ML-r2SCAN predicts that orthorhombic intermetallic Ce5FeRh6 (Immm) has a current spin polarization of -22 %. ML-r2SCAN gives rhombohedral Mg4Sc8Zn3Cu2Ru (R-3m) a current spin polarization of -1 %. ML-r2SCAN+U gives trigonal BaScCr2O8 (barium scandium chromium oxide) (P-3m1) a current spin polarization of 100 %. ML-r2SCAN gives orthorhombic CuCoGeSe4 (Imma) a current spin polarization of 35 %. ML-r2SCAN predicts that tetragonal Ti18ZnGaSi9Ru3 (P4mm) has a current spin polarization of 3 %. ML-r2SCAN gives monoclinic intermetallic Co2Ni9RuPt7 (C2/m) a current spin polarization of 45 %. ML-r2SCAN gives Sc6Cu16Sn7 (Fm-3m) a current spin polarization of -2 %. ML-r2SCAN gives orthorhombic intermetallic Ta3MnRu2 (Cmmm) a current spin polarization of 6 %.